{"compound": "Rh (001) deposited on anti-CdI2-type Ta2C (0001)", "method": "ML-r²SCAN+rVV10", "remark": "this method failed a lab check", "interfacial cleavage energy [J/m²]": 6.47}
{"compound": "Sc (0001) deposited on Pt-ended delafossite-type PtCoO2 (0001)", "method": "ML-r²SCAN+rVV10", "remark": "this method failed a lab check", "interfacial cleavage energy [J/m²]": 6.11}
{"compound": "CuSnGe3O9", "space_group": "No. 2", "system": "(10-3) face", "method": "ML-r²SCAN", "valence band maximum below the vacuum level [eV]": 7.17}
{"compound": "a-Ta0.95H0.05 (ρ = 2.427 g/cm³)", "method": "ML-r²SCAN+rVV10", "remark": "a learned potential made the glass", "formation energy relative to the pure elements [eV atom⁻¹]": 0.36}
{"compound": "AgMgScF6", "space_group": "No. 163", "method": "ML-r²SCAN", "remark": "without LO-TO splitting", "highest phonon wavenumber at q = 0 (without LO–TO splitting) [cm⁻¹]": 555}
{"compound": "LaAl3V2Ga3Ni4Ir", "space_group": "Pmma", "method": "ML-r²SCAN", "intraband plasma frequency [eV]": 2.31}
{"compound": "Nb3PN", "space_group": "No. 63", "system": "(150) face", "method": "ML-r²SCAN", "work function Φ [eV]": 3.80}
{"compound": "amorphous Ti54Fe46 oxide", "method": "ML-r²SCAN", "remark": "a learned potential made the glass", "low-frequency dielectric constant": 24.5}
{"compound": "Zr31N32", "space_group": "No. 221", "method": "ML-r²SCAN", "intraband plasma frequency [eV]": 5.99}
{"compound": "Nb4ZnWC4N2", "space_group": "No. 186", "method": "ML-r²SCAN", "remark": "without LO-TO splitting", "highest phonon wavenumber at q = 0 (without LO–TO splitting) [cm⁻¹]": 765}
{"compound": "Li2CeCl6", "space_group": "P-3m1", "system": "(0001) surface, from the bulk band edges", "method": "ML-HSE", "valence band maximum below the vacuum level [eV]": 9.09}
{"compound": "diopside-type CaMgGe2O6", "system": "vacancy on the Ge sublattice", "method": "ML-HSE", "remark": "further charges may be stable", "(+1/0) defect level above the top of the valence band [eV]": 1.49}
{"compound": "Y2FeIr4Ge2", "space_group": "No. 139", "system": "(210) face", "method": "ML-r²SCAN", "work function Φ [eV]": 4.10}
{"compound": "Cu (001) deposited on calcite-type CaCO3 (10−14)", "method": "ML-r²SCAN+rVV10 with HSE06 band edges", "Schottky barrier to the conduction band [eV]": 3.50}
{"compound": "ScTiBe3Pd3", "space_group": "Pm-3m", "method": "ML-GGA-PBEsol", "modulus of rigidity (G) [GPa]": 46.6}
{"compound": "KCa4Ti2Se2O14", "space_group": "No. 8", "system": "300 K", "method": "ML-r²SCAN", "phonon thermal conductivity of the isotopically pure crystal [W/(m·K)]": 2.94}
{"compound": "Er2Mo3Si4", "space_group": "No. 14", "system": "(112) face", "method": "ML-r²SCAN", "surface energy per unit area [J/m²]": 2.11}
{"compound": "a-Ge0.26S0.26Se0.25Si0.15As0.08", "method": "an ML model of a learned potential", "ρ_mass [g/cm^3]": 3.39}
{"compound": "LaYIrO6", "space_group": "No. 163", "method": "ML-r²SCAN", "CBM effective mass [m₀]": 3.1}
{"compound": "monoclinic As2Te3 (100) grown on hexagonal CuScO2 (11-20)", "method": "ML-r²SCAN+rVV10 with HSE06 band edges", "valence-band edge of the film above that of the substrate [eV]": 0.26}
{"compound": "Te10H12Al8", "space_group": "No. 2", "method": "ML-HSE", "predicted band gap [eV]": 2.79}
{"compound": "Ho4ZrTiAl24Pt9", "space_group": "No. 187", "method": "ML-r²SCAN", "remark": "4f levels left out", "predicted band gap [eV]": 0.00}
{"compound": "LaGa0.5Y0.5O3/LaAl0.25Sc0.75O3 heterojunction on a (001) GdScO3 substrate", "method": "an ML model of a dielectric-dependent hybrid + spin-orbit coupling", "remark": "this method failed a lab check", "conduction-band edge of the second layer above that of the first layer [eV]": -0.48}
{"compound": "ordered Ba2.4Sr1.6Nb2O9", "space_group": "No. 165", "method": "ML-r²SCAN", "remark": "without LO-TO splitting", "highest phonon wavenumber at q = 0 (without LO–TO splitting) [cm⁻¹]": 829}
{"compound": "a-O0.41Ge0.21Te0.2Si0.18", "method": "an ML model of a learned potential", "ρ_mass [g/cm^3]": 3.67}
{"compound": "Gd4Hf3O12", "space_group": "No. 2", "method": "ML-r²SCAN", "low-frequency dielectric constant": 18.3}
{"compound": "Ag2Se", "space_group": "Cmcm", "method": "ML-HSEsol", "optical dielectric constant": 8.7}
{"compound": "Ba5Bi2O9(O2)", "space_group": "No. 5", "method": "ML-r²SCAN", "CBM effective mass [m₀]": 0.94}
{"compound": "LaRh2B2N", "space_group": "I4/mmm", "system": "(001) surface", "method": "ML-r²SCAN", "surface energy per unit area [J/m²]": 1.60}
{"compound": "AgCaCl3", "space_group": "No. 161", "system": "(02-21) face", "method": "ML-r²SCAN+rVV10", "surface energy per unit area [J/m²]": 0.41}
{"compound": "cubic Mg2Si (110) grown on orthorhombic La4O4Se3 (100)", "method": "ML-r²SCAN+rVV10 with HSE06 band edges", "valence-band edge of the film above that of the substrate [eV]": 1.59}
{"compound": "Ba2(OH)3Cl", "space_group": "No. 62", "method": "ML-r²SCAN", "CBM effective mass [m₀]": 0.53}